At the ML-r²SCAN+rVV10 level, amorphous Al84Hf16 oxide (remark: a learned potential made the glass) shows a Young's modulus of 160 GPa. At the ML-r²SCAN+rVV10 level, glassy tin zinc aluminum oxide (Sn0.82Zn0.12Al0.06O1.85) (remark: a learned potential made the glass) shows a Young's modulus of 128 GPa.